crystal & symmetry & functional & result \\
\hline
rhombohedral CsAuCl$_{6}$ & R-3m & ML-r²SCAN+rVV10 & effective mass of a hole (m*$_{h}$) 2.6 m0 \\
CdMg4Se5 & P3m1 & ML-DFT (r2SCAN) & average lattice thermal conductivity κ$_{L}$ at room temperature without isotope scattering (Boltzmann transport equation, r2SCAN) 9 W/(m·K) \\